Estimated by a model fitted to DFT

| Crystal | Case | Functional | Result |
|---|---|---|---|
| zinc-blende GaP | nearest-neighbour pair of the In_Ga substitutional defect and the Mg-on-Ga substitution | ML-estimated HSE06 | binding energy for all-neutral constituents 0 eV |
| monoclinic Ga2O3 | Li on Ga's site next to Na on Ga's site | ML-predicted HSE06 | equilibrium binding energy at the conduction band's bottom -1.52 eV |